crystal & symmetry & case & theory & remark & result \\
\hline
monoclinic BeSiB$_2$S$_6$ & C2, monoclinic & boron vacancy (VB) & ML-DD-RSH-CAM & further charges may be stable & transition level below conduction band (0/-1) 2.07 eV \\
tetragonal Ta$_9$TiIn$_2$ & P4/mmm, tetragonal & - & ML-r2SCAN & - & interband ε2 (5 eV) 12.0 \\
tetragonal Ba$_2$Cu$_4$GeAs$_3$ & P$\bar{4}$m2, tetragonal & - & ML-r2SCAN & - & colour CIELAB (L*) 63.3 \\
monoclinic Ge$_9$H$_{13}$ClO$_4$ & P2$_1$, monoclinic & - & ML-r2SCAN+rVV10 shifted to the HSE06 gap & - & onset of direct absorption at 1 per μm 3.90 eV \\
cubic YAl & Pm$\bar{3}$m, cubic & - & ML-r2SCAN & - & states at the Fermi level 0.312 per eV per atom \\
CdTi2O5 & Cmcm & - & ML-r2SCAN+SOC & - & conduction spin splitting 0.0 meV \\
orthorhombic YSc$_4$Hf & Amm2, orthorhombic & - & ML-r2SCAN & - & resistivity times mean free path along best axis 14.5 ×10⁻¹⁶ Ω m² \\
trigonal NaMnMoF$_6$ & P$\bar{3}$1c, trigonal & - & ML-r2SCAN+U shifted to the HSE06 gap & - & refractive index at 589 nm (along c) 1.47 \\